Predictions of a model fitted to DFT for real and hypothetical materials (not simulated directly):

With ML-r²SCAN, we obtain for Cu2 Mn3 in Fdd2 an elastic stiffness constant C33 of 190 GPa. Calculations on Al1 N3 Zn2 Zr3 in Amm2 with ML-r²SCAN yield an elastic stiffness constant C33 of 304 GPa. With ML-r²SCAN, we obtain for zinc diphosphide in C2/m an elastic stiffness constant C33 of 135 GPa. Calculations on Co1 Ir6 Mn1 in P4/mmm with ML-r²SCAN yield an elastic stiffness constant C33 of 472 GPa.